According to ML-r2SCAN, P8Sr2Zn [Immm] has a Pugh's ratio B/G of 1.93. At the ML-r2SCAN level, SrFeB2 [Pnma] shows a maximum integrated spin magnetization within an atomic sphere of 1.90 μB. According to ML-r2SCAN, Sc6AlSi12F6 [P6322] has a Young's modulus E of 137 GPa. At the ML-r2SCAN level, Al3 Ir2 Ni1 Sc1 Ti2 [Amm2] shows a Young's modulus E of 193 GPa.